Output of a DFT surrogate for real and hypothetical materials

With ML-r²SCAN+U, we obtain for MnTiSiO5 in P-1 an average electron effective mass of 4.7 m_e.
Calculations on NiF₃ (nickel(III) fluoride) in R-3 with ML-HSE06 hybrid DFT yield an ion-clamped dielectric constant of 3.62.
With ML-r²SCAN+rVV10 with HSE06 band edges, we obtain for the arsenic(01-12)–single-layer platinum disulfide interface (remark: this method failed a lab check) an electron barrier height of 0.59 eV.
With ML-r2SCAN meta-GGA, we obtain for YMg₅Ti₂Ga₅Au₂ in R3m a bulk elastic modulus of 81 GPa.
Calculations on NaYb₂AgPd₂W₂O₁₂ in P2₁ with ML-r²SCAN+U yield an effective mass (holes) of 6.6 m_e.
Calculations on TlPb₈O₄Br₉ in P4/n (absolute temperature 300 K) with ML-r2SCAN meta-GGA yield an isotopically pure lattice thermal conductivity of 0.42 W/m-K.
With ML-r2SCAN meta-GGA, we obtain for tetragonal yttrium digermanate (remark: without LO-TO splitting) a highest phonon wavenumber at q = 0 (without LO–TO splitting) of 882 cm⁻¹.
Calculations on the calcium monosilicide/c-BN(001) metal-semiconductor junction with ML-r2SCAN meta-GGA yield an interfacial energy per unit area (γ_int) of 3.31 J m-2.